None of the values below was calculated or measured; each is a machine-learned estimate of what the named method would yield. Some random noise has been added.

For the binding energy for substitutional Ba on the Ge site immediately neighbouring one Ca atom in place of a host Si atom in SiGe (remark: all defects neutral), the ML-predicted HSE06 value is 2.64 eV.
Turning to one Ag atom in an interstitial position and Ru on a host lattice site on neighbouring sites in Si (Fd-3m), the ML-predicted HSE06 defect binding energy (pair and separate parts all uncharged, positive means bound) amounts to 2.0 eV.
Our ML-predicted HSE06 estimate of the neutral complex binding energy for Fe at a site normally held by Si directly beside a single Sc atom replacing Si in Si is 1.8 eV.
Using ML-predicted HSE06, we find that the binding energy (drop in energy from two distant neutral defects to one neutral pair) for the nearest-neighbour configuration of substitutional B and Ag substituting for Si in Si (Fd-3m) is 0.4 eV.
This section concerns SiGe, ordered as zinc blende (the real alloy is random) containing Ga at a site normally held by Ge and the Na interstitial as nearest neighbours (remark: all defects neutral), whose defect-defect binding energy in ML-predicted HSE06 is about 1.8 eV.
The ML-predicted HSE06 binding energy (neutral pair relative to its separate neutral parts, positive if bound) for the Mn_Ge substitutional defect with the Sc interstitial as its nearest neighbour in SiGe, ordered as zinc blende (the real alloy is random) is 2.7 eV.
Method: ML-predicted HSE06; property: neutral complex binding energy; structure: an interstitial Zn atom next to a single Sc interstitial in Si (Fd-3m); value: about 1.2 eV.
The ML-predicted HSE06 data give the pairing energy (isolated neutral defects minus neutral pair, positive if bound) for the 1NN complex of Na on the Ge sublattice with Fe on a host lattice site in Ge as 1.6 eV.
Estimated binding energy (neutral pair relative to its separate neutral parts, positive if bound) for a pair of adjacent defects in SiGe comprising Ca at a site normally held by Ge and the As_Si substitutional defect (ML-predicted HSE06): 1.8 eV.
The predicted neutral-state binding energy for a complex of substitutional La on the Ge site and a single W interstitial at nearest-neighbour separation in Ge, using ML-predicted HSE06, is about 1.9 eV.
The short answer is that the ML-predicted HSE06 pair binding strength (energy by which the neutral pair lies below its separate neutral constituents) for silicon with the Nb_i defect sitting right next to an interstitial Ni atom is 1.15 eV.
Turning to a dopant-vacancy complex of composition Al2V in germanium after capturing W at an interstitial site, the ML-predicted HSE06 incremental binding energy (separate cluster and interstitial minus the combined complex, all neutral) amounts to about 3.13 eV.
With the ML-predicted HSE06 functional, the pair stabilization energy (energy saved by combining two neutral defects into a neutral complex) for the 1NN complex of the Ta interstitial with an interstitial N atom in Si works out to 1.91 eV.
If ML-predicted HSE06 is used for a vacancy decorated with two Ga and one Te on adjacent substitutional sites in Si, the resulting total complex binding energy (summed formation energies of the neutral constituents minus that of the neutral cluster) is 5.39 eV.
Modelling the Se2PV complex in Ge (Fd-3m) (remark: all defects neutral) with ML-predicted HSE06, one finds that the total binding energy is 5.79 eV.
Within ML-predicted HSE06, the neutral-state binding energy for the nearest-neighbour pair of substitutional Ta on the Si site and the Sn_Si substitutional defect in Si (Fd-3m) comes to 0.8 eV.
We consider a complex of an interstitial Au atom and Cu at an interstitial site at nearest-neighbour separation in Si, for which the ML-predicted HSE06 defect-pair binding energy (all species neutral, positive for attraction) is 0.47 eV.
For the stepwise interstitial binding energy of interstitial Cr trapped by the GeV cluster in Si (Fd-3m) (remark: all defects neutral), ML-predicted HSE06 yields 3.2 eV.
